Rough figures, taken from calculations and perturbed at random

formula & symmetry & system & functional & remark & result \\
\hline
SnO & P4/nmm & -1 state of N in interstitial configuration, tetragonal & approximate r2SCAN & In r2SCAN a form with the displaced host atom further from the guest, or the host further rearranged, lies up to 0.5 eV below the lowest compact form & migration energy (within the (0 0 1) plane) 1.19 eV \\
GaAs & - & Cr(i), q = +1, zinc-blende, unpaired electrons: 5 & approximate r2SCAN & - & hopping barrier for long-range diffusion (in all three dimensions) 0.49 eV \\
SiGe & - & B interstitial [+1], ordered zinc-blende & approximate r2SCAN & - & migration barrier (in all three dimensions) 0.45 eV \\
Al2O3 & - & Fe in interstitial configuration in the +2 charge state, corundum & approximate r2SCAN & At the highest saddle the closed shell isn't the lowest electronic state; If the spin changes on the way, to 4 unpaired electrons, the barrier in r2SCAN could be as low as 3.06 eV; If the spin changes on the way, to 4 unpaired electrons, the barrier in HSE06 could be as low as 2.54 eV; If the spin changes on the way, to 2 unpaired electrons, the barrier in r2SCAN in the smaller cell could be as low as 3.61 eV & hopping barrier for long-range diffusion (along [0 0 1]) 4.6 eV \\
Y3Al5O12 & - & +2 state of interstitially diffusing W, garnet, unpaired electrons: 2 & approximate r2SCAN & - & diffusion barrier (in all three dimensions) 1.27 eV \\
GeO2 & P3121 & -1 state of the interstitial As atom, α-quartz & approximate HSE06 & - & kinetic barrier to long-range diffusion (at least along [0 0 1]) 1.52 eV \\
SiC & F-43m & Be_i [+2], 3C & approximate r2SCAN & - & migration barrier (in all three dimensions) 2.31 eV \\
bulk hexagonal BN & - & diffusing Cr interstitials, q = +1, unpaired electrons: 5 & approximate r2SCAN & - & migration barrier (within the (0 0 1) plane) 0.19 eV \\
BeO & - & -1 state of Au_i, wurtzite & approximate r2SCAN & In r2SCAN a form with the displaced host atom further from the guest, or the host further rearranged, lies up to 0.3 eV below the lowest compact form & migration barrier (within the (0 0 1) plane) 1.85 eV \\
zircon, ZrSiO4 & - & interstitial Mg atom in the +2 charge state & approximate r2SCAN & - & diffusion barrier (along [0 0 1]) 0.6 eV \\
Ga2O3 & C2/m & vanadium migration by the interstitial mechanism, β-phase, charge +3, unpaired electrons: 2 & approximate r2SCAN & In r2SCAN a form with the displaced host atom further from the guest, or the host further rearranged, lies up to 0.2 eV below the lowest compact form & energy barrier for migration along [0 0 1] 1.08 eV \\
HfSiO4 & - & -1 state of the N_O-V_O pair, zircon-type & approximate r2SCAN & At the highest saddle the closed shell isn't the lowest electronic state & rate-limiting migration barrier (along [0 1 0]) 4.04 eV \\
β-Si3N4 & - & -1 state of As(i) & approximate HSE06 & - & rate-limiting migration barrier (along [0 0 1]) 0.13 eV \\
MoS2 & P63/mmc & N interstitial, q = 0, bulk 2H, unpaired electrons: 1 & approximate r2SCAN & - & energy barrier for diffusion (excluding formation) (within the (0 0 1) plane) 2.01 eV \\
AlAs & F-43m & Sb migration by the interstitial mechanism, zinc-blende, charge -1 & approximate r2SCAN & In r2SCAN a form with the displaced host atom further from the guest, or the host further rearranged, lies up to 0.6 eV below the lowest compact form & migration energy (in all three dimensions) 0.36 eV \\
fluorite-type CoSi2 & - & Co-site Nb with an adjacent Co vacancy & approximate r2SCAN & - & hopping barrier for long-range diffusion (in all three dimensions) 2.5 eV \\